README: all listed values are machine-learned estimates of what the stated method would give and should not be cited as calculations or measurements. Some random noise has been added.

The short answer is that the ML-r2SCAN relaxed separation work for the CuZn(110)/MgO(110) (rock salt structure) stack with 8.0 N atoms per square nanometre between the layers (remark: not checked against measurements) is 1.4 J/m2.
When FeB-type TiB(210) covered first with 0.44 ML of B and then with Ti(0001) (remark: this method has passed no lab check, and failed one on pairs that react) is treated with ML-r2SCAN+rVV10, the work of separation after relaxation is 5.1 J/m2.
System: Cr(110) deposited over F at 0.50 monolayer coverage on NaF(001) (rock salt structure) (remark: this method failed a lab check: a work of adhesion's change between two substrates); functional: ML-r2SCAN+rVV10; film-substrate work of separation (including relaxation, with the impurity remaining on the surface where it is more stable): 0.39 J/m2.
Going by ML-r2SCAN, the relaxed film-substrate work of separation for Cu(001) in contact with TiSi-ended Ti5Si3(10-11) (Mn5Si3 structure) across an interface containing 2.5e14 atoms/cm² of O (remark: not checked against measurements) should be 2.3 J/m².
According to ML-r2SCAN+rVV10, the work of adhesion (energy per area to part the interface into relaxed surfaces, leaving the impurity where the energy is lower) for an interface holding a sheet density of 4.1e14 N atoms per cm² between Ga(010) and Sr-ended SrVO3(001) (cubic perovskite structure) (remark: this method has passed no lab check, and failed one on pairs that react) equals 1.30 J/m².
According to ML-r2SCAN, the work of separation (relaxed, with the impurity staying on whichever surface gives the lower energy) for Sn(100) on MoSi-ended Mo3Si(001) (A15 structure) with 8.4 S atoms per square nanometre where the two meet (remark: not checked against measurements) equals 0.3 J/m².
If you need the relaxed film-substrate work of separation for HfO2(-111) (baddeleyite structure) coated with Mg(0001), with a sheet density of 1.3e15 B atoms per cm² at the boundary (remark: not checked against measurements), ML-r2SCAN gives about 0.6 J/m2.
In ML-r2SCAN, the separation energy per unit area (after relaxation, impurity kept on the side that minimizes the energy) associated with ζ-Fe2N-type Mo2C(101) covered first with an amount of Mg equivalent to 0.86 ML and then with Pd(111) (remark: not checked against measurements) is 3.32 J/m2.
In this work, the work of separation for a layer of Ag(111) on a substrate of fluorite-type NiSi2(111) with Si at a dose of 2.0e14 cm^-2 sandwiched between them (remark: this method has passed no lab check, and failed one on pairs that react) at the ML-r2SCAN+rVV10 level is 1.6 J/m2.
Applied to V(110)/YOF(0001) (rhombohedral oxyfluoride structure) with 2.0 Si atoms per square nanometre between film and substrate (remark: this method failed a lab check: a work of adhesion's change between two substrates), ML-r2SCAN+rVV10 gives the interfacial work of separation (both surfaces relaxed, impurity retained by the one that binds it more strongly) as about 0.81 J/m2.
Entry for a layer of Au(001) on a substrate of VC(001) (rock salt structure) with 5.3 atoms/nm² of F sandwiched between them (remark: this method has passed no lab check, and failed one on pairs that react): ML-r2SCAN+rVV10 work of separation (relaxed separated slabs minus the joined interface, per unit area, with the impurity on its preferred side) = 1.0 J/m2.
In ML-r2SCAN, the work of separation (relaxed separated slabs minus the joined interface, per unit area, with the impurity on its preferred side) associated with HfC(110) (rock salt structure) coated with Li(110), with 9.3 Zr atoms per square nanometre at the boundary (remark: not checked against measurements) is 1.75 J/m2.
For the relaxed work of separation of an overlayer of Re(0001) on Si3N4(0001) (β-silicon nitride structure) with a sheet density of 1.0e15 B atoms per cm² at the buried interface (remark: this method failed its lab check), ML-r2SCAN+rVV10 yields about 3.3 J/m².
For reference, the ML-r2SCAN work of separation after relaxation for the Sb(0001)/B-type pentoxide-type Ta2O5(100) interface with 11.2 atoms/nm² of H (remark: not checked against measurements) is about 0.08 J/m2.
Method: ML-r2SCAN; property: relaxed separation work; structure: Ni(111)/Hf-ended SrHfO3(101) (orthorhombic perovskite structure) with 9.8 atoms/nm² of S between film and substrate (remark: not checked against measurements); value: about 0.1 J/m2.
